# Approximate values from a learned model for materials that may not exist

ML-r2SCAN run on a-Co0.48Ta0.07P0.45 (remark: a learned potential made the glass; the modulus is about 15% above a fully relaxed glass's) finished: elastic modulus (E) = 165 GPa